Estimated by a model fitted to DFT

According to estimated r2SCAN+rVV10, ZrTe (10-11)/GeSe (100) (remark: this method failed a lab check: work of separation) has an ideal work of separation of 1.5 J/m2.

At the estimated r2SCAN+rVV10 level, LaGa2 (0001)/ZrRh3 (111) shows an ideal work of separation of 3.7 J/m2.

At the estimated r2SCAN+rVV10 level, TbHg (100)/TbNiSb (110) (remark: this method failed a lab check: work of separation) shows an ideal work of separation of 2.1 J/m2.

According to estimated r2SCAN+rVV10, P63/mcm Zr5Si3(0001) on R-3m TlBiTe2(01-12) (remark: this method failed a lab check: work of separation) has an ideal work of separation of 2.2 J/m2.

At the estimated r2SCAN+rVV10 level, Ti5Te4 (110)/Li2O (111) (remark: this method failed a lab check: work of separation) shows an ideal work of separation of 0.3 J/m2.

At the estimated r2SCAN+rVV10 level, AuSn (10-11)/LaAsTe (101) (remark: this method failed a lab check: work of separation) shows an ideal work of separation of 1.1 J/m2.

At the estimated r2SCAN+rVV10 level, MgAl2O4 (111)/CaNb2O4 (010) shows an ideal work of separation of 2.9 J/m2.

According to estimated r2SCAN+rVV10, Fm-3m Ag(111) on R-3c Ti2O3(0001) has an ideal work of separation of 1.7 J/m2.

At the estimated r2SCAN+rVV10 level, Fm-3m Pd(111) on Pnma NiSi(011) shows an ideal work of separation of 4.1 J/m2.

According to estimated r2SCAN+rVV10, YNi2 (100)/CaO2H2 (0001) (remark: this method failed a lab check: work of separation) has an ideal work of separation of 1.1 J/m2.

At the estimated r2SCAN+rVV10 level, TiAl3 (112)/rhombohedral LaAlO3 (11-20) (remark: this method failed a lab check: work of separation) shows an ideal work of separation of 1.5 J/m2.

According to estimated r2SCAN+rVV10, Ag3Sn (100)/In (101) has an ideal work of separation of 1.3 J/m2.

According to estimated r2SCAN+rVV10, Ni2In3 (10-10)/Ag3PSe4 (110) (remark: this method failed a lab check: work of separation) has an ideal work of separation of 1.1 J/m2.

According to estimated r2SCAN+rVV10, WSi2 (110)/La2O2Te (103) (remark: this method failed a lab check: work of separation) has an ideal work of separation of 1.4 J/m2.

According to estimated r2SCAN+rVV10, hexagonal Si3N4 (10-10)/FeAs2 (010) has an ideal work of separation of 1.2 J/m2.

According to estimated r2SCAN+rVV10, Ag (100)/CaZn2P2 (0001) (remark: this method failed a lab check: work of separation) has an ideal work of separation of 1.2 J/m2.